ML estimates (not simulated directly).

When Na4Ga3Si3O12Br in Cc is calculated with ML-r2SCAN meta-GGA, the elastic constant (C11) is 89 GPa.
We ran ML-r2SCAN meta-GGA on ScGaPt2 in Cmcm, #63 and found that its elastic constant (C11) is 228 GPa.
When La6NdZn2Fe5Re in Pmmn is calculated with ML-r2SCAN meta-GGA, the elastic constant (C11) is 79 GPa.
When TiAl3 in Pm-3m, #221 is calculated with ML-r2SCAN meta-GGA, the elastic constant (C11) is 204 GPa.
When Sr2SbGe in P21/m, #11 is calculated with ML-r2SCAN meta-GGA, the elastic constant (C11) is 71 GPa.
When TiNbSi4 in Immm, #71 is calculated with ML-r2SCAN meta-GGA, the elastic constant (C11) is 328 GPa.
When V4GaCo2W2 in I4/m is calculated with ML-r2SCAN meta-GGA, the elastic constant (C11) is 345 GPa.
We ran ML-r2SCAN meta-GGA on Ba14Ca3La42Al4Bi in P2, #3 and found that its elastic constant (C11) is 41 GPa.
We ran ML-r2SCAN meta-GGA on Ca12La2Zn9Au15 in P21/c, #14 and found that its elastic constant (C11) is 88 GPa.
We ran ML-r2SCAN meta-GGA on EuRuPt4 in Cmcm and found that its elastic constant (C11) is 280 GPa.
We ran ML-r2SCAN meta-GGA on Sr2Cu4GeSb3 in P-4m2, #115 and found that its elastic constant (C11) is 106 GPa.
We ran ML-r2SCAN meta-GGA on YSc9Zr2 in P4/mmm, #123 and found that its elastic constant (C11) is 90 GPa.
We ran ML-r2SCAN meta-GGA on Na4AlGe3PtAu3 in P1, #1 and found that its elastic constant (C11) is 84 GPa.
When Ag2CdGeS4 in I-42m, #121 is calculated with ML-r2SCAN meta-GGA, the elastic constant (C11) is 78 GPa.
When TiVGaSb4 in R-3, #148 is calculated with ML-r2SCAN meta-GGA, the elastic constant (C11) is 123 GPa.
We ran ML-r2SCAN meta-GGA on Sc5Cu2Bi in I4/mcm, #140 and found that its elastic constant (C11) is 122 GPa.
We ran ML-r2SCAN meta-GGA on Sb2Ca6Mo in Fm-3m and found that its elastic constant (C11) is 58 GPa.
When Ti3NbZn2 in P4/mmm, #123 is calculated with ML-r2SCAN meta-GGA, the elastic constant (C11) is 151 GPa.
We ran ML-r2SCAN meta-GGA on Hf5Au4Ga in P4/mmm, #123 and found that its elastic constant (C11) is 193 GPa.
When V5Si2NiPd3Au4 in P-4m2, #115 is calculated with ML-r2SCAN meta-GGA, the elastic constant (C11) is 229 GPa.
When In2MgReO6 in Fm-3m, #225 is calculated with ML-r2SCAN meta-GGA, the elastic constant (C11) is 315 GPa.
We ran ML-r2SCAN meta-GGA on LaC6 in C2/m, #12 and found that its elastic constant (C11) is 479 GPa.
We ran ML-r2SCAN meta-GGA on LaPt3Ga2 in Cmmm and found that its elastic constant (C11) is 236 GPa.
When La9TaAlZn4Pd3 in Imma, #74 is calculated with ML-r2SCAN meta-GGA, the elastic constant (C11) is 81 GPa.